CsLiCeSe3 (space group P21/m) | ML-HSE | electronic dielectric constant 5.15
Ba5Ge7BiAs7 (space group C2) | ML-HSE | electronic dielectric constant 11.2
Al2LiPO2 (space group C2, no. 5) | ML-r²SCAN | ε∞ (r2SCAN) 4.02
Y4AlAs2N3 (space group Ama2) | ML-HSE | electronic dielectric constant 8.3